ML-r²SCAN+rVV10 gives Cd3 Pt1 Se3 Te2 [Cm, No. 8] an average linear thermal expansivity at T = 300 K of 6 ppm/K. ML-r²SCAN gives O6 Rh1 Y3 [Cmc21, No. 36] an average linear thermal expansivity at T = 300 K of 8 ppm/K. ML-r²SCAN gives Au1 P2 [Pa-3, No. 205] an average linear thermal expansivity at T = 300 K of 10 ppm/K. ML-r²SCAN gives Co3 In2 Se2 [R-3m, No. 166] an average linear thermal expansivity at T = 300 K of 16 ppm/K. ML-r²SCAN, quasi-harmonic to first order gives As1 C4 Li4 [P21/m, No. 11] a direction-averaged linear expansion coefficient αL(300 K) computed with the r2SCAN functional of 21 ppm/K. ML-r²SCAN gives Ba4Ta5Nb5O18 [P4/mmm] an average linear thermal expansivity at T = 300 K of 6 ppm/K. ML-r²SCAN, quasi-harmonic to first order gives Al1 Ni2 Te1 [P42nm, No. 102] a direction-averaged linear expansion coefficient αL(300 K) computed with the r2SCAN functional of 15 ppm/K. ML-r²SCAN predicts that YPt2Ge2 [I4/mmm] has an average linear thermal expansivity at T = 300 K of 13 ppm/K.